These calculated values have been blurred a little, so none is exact.

For reference, the approximate HSE06 binding energy (> 0 is attractive) for EF = Ev + Eg/2 for the hydrogen-vacancy pair (H_i–Vac_Si) in β-silicon nitride (remark: v_Si can rearrange into a lower defect) is 4.5 eV.
Approximate PBE0 predicts the binding energy (> 0 is attractive) for Be_B^{0} + C_N^{1+} ⇌ (Be_B-C_N)^{1+} for the carbon-beryllium pair (C_N–Be_B) in h-boron nitride (P63/mmc, hexagonal) to be 0.30 eV.
Turning to the nitrogen-carbon pair (N_i–C_i) in silicon, the approximate HSE06 binding energy (> 0 is attractive) for C_i^{0} + N_i^{1-} ⇌ (C_i-N_i)^{1-} amounts to 3.70 eV.
System: the phosphorus-boron pair (P_Si–B_Si) in silicon; functional: approximate HSE06; binding energy (> 0 is attractive) for p-type limit, EF = Ev: about 0.56 eV.
Entry for the hydrogen-fluorine pair (H_i–F_i) in monoclinic zirconia (remark: F_i–H_i can rearrange into a lower defect; the host may rearrange around F_i(0); F_i can rearrange into a lower defect): approximate r2SCAN binding energy (> 0 is attractive) for F_i^{0} + H_i^{1+} ⇌ (F_i-H_i)^{1+} = 0.50 eV.
Based on approximate HSE06, the binding energy (> 0 is attractive) for n-type limit, EF = Ec for the silicon-phosphorus pair (Si_Ge–P_Ge) in alpha-quartz germanium dioxide (P3121, trigonal) (remark: P_Ge–Si_Ge(-1) has rearranged away from the named sites; the host may rearrange around P_Ge–Si_Ge(-1); the host may rearrange around P_Ge(-1)) is estimated at 0.2 eV.
Within approximate r2SCAN, the binding energy (> 0 is attractive) for As_N^{1+} + Be_Ga^{0} ⇌ (As_N-Be_Ga)^{1+} for the beryllium-arsenic pair (Be_Ga–As_N) in gallium nitride (remark: As_N–Be_Ga can rearrange into a lower defect) comes to 1.80 eV.
Question: For the hydrogen-vacancy pair (H_i–Vac_O) in antiferrodistortive strontium titanate (remark: sensitive to the host's soft mode; the perfect host can distort, which the reference lacks; the atom fills the vacancy), what is the binding energy (> 0 is attractive) for Vac_O^{2+} + H_i^{1+} + 2 e⁻ ⇌ (Vac_O-H_i)^{1+} in approximate HSE06? Answer: 2.54 eV.
The approximate HSE06 prediction for the binding energy (> 0 is attractive) for p-type limit, EF = Ev of Ti on Mg's site next to interstitial H in MgO (Fm-3m) is about -0.62 eV.
Based on approximate r2SCAN, the binding energy (> 0 is attractive) for P_Si^{1+} + H_i^{1+} ⇌ (P_Si-H_i)^{2+} for the hydrogen-phosphorus pair (H_i–P_Si) in alpha-quartz silica (remark: P_Si–H_i(+2) is lower with its parts further apart) is estimated at -1.71 eV.
With the approximate HSE06 functional, the binding energy (> 0 is attractive) for n-type limit, EF = Ec for Ga on Hf's site next to N on O's site in HfZrO4 (Pc, an ordered alloy) (remark: Ga_Hf–N_O(-4) can rearrange into a lower defect; some electrons of Ga_Hf–N_O(-4) may be the host's own; the host may rearrange around Ga_Hf–N_O(-4); some electrons of Ga_Hf(-3) may be the host's own; the host may rearrange around Ga_Hf(-3)) works out to about -0.50 eV.
Result for the vacancy-chlorine pair (Vac_O–Cl_O) in alpha-alumina (R-3c, rhombohedral), approximate PBE0 level, binding energy (> 0 is attractive) for Cl_O^{1+} + Vac_O^{1-} ⇌ (Cl_O-Vac_O)^{0}: about 1.58 eV.
For the nitrogen-fluorine pair (N_O–F_O) in rutile germanium dioxide (remark: F_O–N_O(+6) may not be converged; the host may rearrange around F_O–N_O(+6); N_O(+5) can rearrange into a lower defect; N_O(+5) may not be converged; the host may rearrange around N_O(+5)), the binding energy (> 0 is attractive) for F_O^{1+} + N_O^{5+} ⇌ (F_O-N_O)^{6+} expected from approximate PBE0 is about -0.61 eV.
